W0.58Nb0.42O2.79 glass | ML-r²SCAN (remark: a learned potential made the glass) | static dielectric constant: 14.5
Sb0.55Se0.45 glass | ML-r²SCAN (remark: a learned potential made the glass) | static dielectric constant: 34.4
amorphous Cr61Al39 oxynitride with 67% N | ML-r²SCAN (remark: a learned potential made the glass) | static dielectric constant: 16.2
amorphous Al67Sr26Hf7 oxide | ML-r²SCAN (remark: a learned potential made the glass) | static dielectric constant: 10.1
Si0.46Al0.32Nb0.22O1.95 glass | ML-r²SCAN (remark: a learned potential made the glass) | static dielectric constant: 6.80
silicon lanthanum oxynitride glass (Si0.94La0.06O0.327N1.095) | ML-r²SCAN (remark: a learned potential made the glass) | static dielectric constant: 9.0
amorphous Ni81Ca19 oxynitride with 15% N | ML-r²SCAN (remark: a learned potential made the glass) | static dielectric constant: 13.3
Al0.78Y0.15Nb0.07Ox glass | ML-r²SCAN (remark: a learned potential made the glass) | static dielectric constant: 11.2